At the ML-r2SCAN+rVV10 level, a-W–Hf–O–N (17.4 at.% W, 14.3 at.% Hf, 43 at.% O and 25.3 at.% N) (remark: a learned potential made the glass) shows a formation energy per atom of -2.17 eV/atom.

According to ML-r2SCAN+rVV10, amorphous Sc88W12 oxide (remark: a learned potential made the glass) has a formation energy per atom of -3.54 eV/atom.

According to ML-r2SCAN+rVV10, amorphous As49H51 at 1.643 g/cm³ (remark: a learned potential made the glass) has a formation energy per atom of 0.08 eV/atom.

At the ML-r2SCAN+rVV10 level, amorphous S25Te34Sb41 (remark: a learned potential made the glass) shows a formation energy per atom of -0.09 eV/atom.

According to ML-r2SCAN+rVV10, a-Sn–Si–Hf–O (23 at.% Sn, 5.7 at.% Si, 4.7 at.% Hf and 66.7 at.% O) (remark: a learned potential made the glass) has a formation energy per atom of -2.18 eV/atom.

At the ML-r2SCAN+rVV10 level, a-InAsTe (atomic ratio In:As:Te = 26:26:48) (remark: a learned potential made the glass) shows a formation energy per atom of -0.14 eV/atom.

According to ML-r2SCAN+rVV10, amorphous As19Sn16Se65 (remark: a learned potential made the glass) has a formation energy per atom of -0.15 eV/atom.

At the ML-r2SCAN+rVV10 level, amorphous Si90Al10 oxynitride with 60% N (remark: a learned potential made the glass) shows a formation energy per atom of -1.75 eV/atom.

According to ML-r2SCAN+rVV10, amorphous Zr63Cu19Al18 oxynitride with 33% N (remark: a learned potential made the glass) has a formation energy per atom of -2.61 eV/atom.

At the ML-r2SCAN+rVV10 level, a-Sn–Ga–Zn–O (17.6 at.% Sn, 11.5 at.% Ga, 9.2 at.% Zn and 61.7 at.% O) (remark: a learned potential made the glass) shows a formation energy per atom of -1.79 eV/atom.

At the ML-r2SCAN+rVV10 level, a-SiN:H (47 at.% Si, 36 at.% N and 17 at.% H, ρ = 2.355 g/cm³) (remark: a learned potential made the glass) shows a formation energy per atom of -0.59 eV/atom.

At the ML-r2SCAN+rVV10 level, a-CaLuN (atomic ratio Ca:Lu:N = 65:22:13, ρ = 2.820 g/cm³) (remark: a learned potential made the glass) shows a formation energy per atom of -0.08 eV/atom.

At the ML-r2SCAN+rVV10 level, a-Hf–Zr–Al–O (14.6 at.% Hf, 11.1 at.% Zr, 9.1 at.% Al and 65.2 at.% O) (remark: a learned potential made the glass) shows a formation energy per atom of -3.59 eV/atom.

At the ML-r2SCAN+rVV10 level, amorphous Zn82W10Ge8 oxide (remark: a learned potential made the glass) shows a formation energy per atom of -1.71 eV/atom.

At the ML-r2SCAN+rVV10 level, a-AgGaGeTe (atomic ratio Ag:Ga:Ge:Te = 24:23:10:43) (remark: a learned potential made the glass) shows a formation energy per atom of -0.11 eV/atom.

At the ML-r2SCAN+rVV10 level, a-ZnInSe (atomic ratio Zn:In:Se = 89:4:7) (remark: a learned potential made the glass) shows a formation energy per atom of -0.01 eV/atom.

According to ML-r2SCAN+rVV10, amorphous Ga39Sn39As14Zn8 oxide (remark: a learned potential made the glass) has a formation energy per atom of -1.81 eV/atom.

At the ML-r2SCAN+rVV10 level, a-Hf–La–Ga–O (21.1 at.% Hf, 7.5 at.% La, 7.2 at.% Ga and 64.2 at.% O) (remark: a learned potential made the glass) shows a formation energy per atom of -3.45 eV/atom.

According to ML-r2SCAN+rVV10, a-Hf–Lu–Si–Al–O (16 at.% Hf, 9.3 at.% Lu, 6 at.% Si, 4.3 at.% Al and 64.4 at.% O) (remark: a learned potential made the glass) has a formation energy per atom of -3.55 eV/atom.

At the ML-r2SCAN+rVV10 level, a-LaGeSe (atomic ratio La:Ge:Se = 15:41:44) (remark: a learned potential made the glass) shows a formation energy per atom of -0.55 eV/atom.

At the ML-r2SCAN+rVV10 level, amorphous Sb86Zn14 oxide (remark: a learned potential made the glass) shows a formation energy per atom of -1.47 eV/atom.

According to ML-r2SCAN+rVV10, a-Si–Ca–O–N (34 at.% Si, 3.8 at.% Ca, 42.9 at.% O and 19.3 at.% N) (remark: a learned potential made the glass) has a formation energy per atom of -2.34 eV/atom.

According to ML-r2SCAN+rVV10, a-In–Ga–W–O (15.8 at.% In, 15.4 at.% Ga, 5.5 at.% W and 63.3 at.% O) (remark: a learned potential made the glass) has a formation energy per atom of -1.96 eV/atom.

According to ML-r2SCAN+rVV10, amorphous Si46Ge42Na12 oxide (remark: a learned potential made the glass) has a formation energy per atom of -2.37 eV/atom.